Surrogate-model predictions for known or invented materials (not calculations):

ML-r2SCAN+rVV10 predicts that PdMoTe2S2 [P-6m2] has a bulk modulus of 44.7 GPa.
ML-DFT (r2SCAN) predicts that La2Pt4AgAs3 [P-4m2] has a bulk modulus of 131 GPa.